Surrogate-model predictions

Task: estimate the surrogate HSE06 result for Zr on the Hf site beside Se at an O site in monoclinic HfO2.
Answer: fixed-charge binding energy (q = +2) 0.07 eV